Formula & Symmetry & Method & Electronic dielectric constant \\
\hline
Sr2CoSi2O7 & P21/m & ML-r2SCAN+U and HSE06 & 2.84 \\